La<sub>3</sub>Co<sub>4</sub>P<sub>4</sub> [#71] by ML-r2SCAN (remark: probably metallic, and in good metals electrons carry most of the heat) => minimum lattice thermal conductivity 1.01 W/(m K)
ThIrIn [P-62m] by ML-r2SCAN (remark: probably metallic, and in good metals electrons carry most of the heat) => minimum lattice thermal conductivity 0.521 W/(m K)
La<sub>4</sub>As<sub>9</sub>Ge<sub>4</sub>O<sub>30</sub> [#12] by ML-r2SCAN+U => minimum lattice thermal conductivity 0.91 W/(m K)
KAuBi<sub>3</sub> [#14] by ML-r2SCAN+rVV10 (remark: probably metallic, and in good metals electrons carry most of the heat) => minimum lattice thermal conductivity 0.243 W/(m K)
ordered CaTe<sub>0.8</sub>S<sub>0.2</sub> [#71] by ML-r2SCAN+rVV10 => minimum lattice thermal conductivity 0.565 W/(m K)
TmCuSb [F-43m] by ML-r2SCAN (remark: probably metallic, and in good metals electrons carry most of the heat) => minimum lattice thermal conductivity 0.599 W/(m K)
Y<sub>2</sub>TaIr<sub>3</sub> [#71] by ML-r2SCAN (remark: probably metallic, and in good metals electrons carry most of the heat) => minimum lattice thermal conductivity 0.661 W/(m K)
BaPd<sub>2</sub>In<sub>2</sub> [#139] by ML-r2SCAN (remark: probably metallic, and in good metals electrons carry most of the heat) => minimum lattice thermal conductivity 0.407 W/(m K)
RbAu(OH)<sub>4</sub> [#15] by ML-r2SCAN+rVV10 => minimum lattice thermal conductivity 0.611 W/(m K)
Al2Sn [I4/mcm] by ML-r2SCAN (remark: probably metallic, and in good metals electrons carry most of the heat) => minimum lattice thermal conductivity 0.547 W/(m K)
Sr2InBiAs [P21/m] by ML-r2SCAN+rVV10 (remark: probably metallic, and in good metals electrons carry most of the heat) => minimum lattice thermal conductivity 0.359 W/(m K)
Sc12Er6Ag [Im-3] by ML-r2SCAN (remark: probably metallic, and in good metals electrons carry most of the heat) => minimum lattice thermal conductivity 0.525 W/(m K)
Sr2NiAsP [R3m] by ML-r2SCAN+rVV10 (remark: probably metallic, and in good metals electrons carry most of the heat) => minimum lattice thermal conductivity 0.674 W/(m K)
YBi2 [Fd-3m] by ML-r2SCAN (remark: probably metallic, and in good metals electrons carry most of the heat) => minimum lattice thermal conductivity 0.338 W/(m K)
Cr<sub>2</sub>SrLa<sub>9</sub> [#123] by ML-r2SCAN (remark: probably metallic, and in good metals electrons carry most of the heat) => minimum lattice thermal conductivity 0.317 W/(m K)
NbMo<sub>6</sub>S<sub>8</sub> [#1] by ML-r2SCAN (remark: probably metallic, and in good metals electrons carry most of the heat) => minimum lattice thermal conductivity 0.84 W/(m K)
Au<sub>3</sub>Fe<sub>2</sub>CuAl<sub>3</sub> [#189] by ML-r2SCAN (remark: probably metallic, and in good metals electrons carry most of the heat) => minimum lattice thermal conductivity 0.796 W/(m K)
Y3Pd3PtCuAg [P-6] by ML-r2SCAN (remark: probably metallic, and in good metals electrons carry most of the heat) => minimum lattice thermal conductivity 0.632 W/(m K)
CaAg<sub>8</sub>Zn<sub>4</sub> [#139] by ML-r2SCAN (remark: probably metallic, and in good metals electrons carry most of the heat) => minimum lattice thermal conductivity 0.600 W/(m K)
Sc<sub>9</sub>Co<sub>3</sub>Cu<sub>4</sub>Pd<sub>8</sub> [#65] by ML-r2SCAN (remark: probably metallic, and in good metals electrons carry most of the heat) => minimum lattice thermal conductivity 0.88 W/(m K)
Li<sub>2</sub>Cd<sub>3</sub>O<sub>4</sub> [#12] by ML-r2SCAN => minimum lattice thermal conductivity 1.08 W/(m K)
ZnTi<sub>2</sub>(PSe<sub>4</sub>)<sub>3</sub> [#167] by ML-r2SCAN+U (remark: probably metallic, and in good metals electrons carry most of the heat) => minimum lattice thermal conductivity 0.402 W/(m K)
Ca<sub>4</sub>Mg<sub>3</sub>B [#123] by ML-r2SCAN (remark: probably metallic, and in good metals electrons carry most of the heat) => minimum lattice thermal conductivity 0.681 W/(m K)
Mg5Zr6Ni9Ge [Amm2] by ML-r2SCAN (remark: probably metallic, and in good metals electrons carry most of the heat) => minimum lattice thermal conductivity 0.91 W/(m K)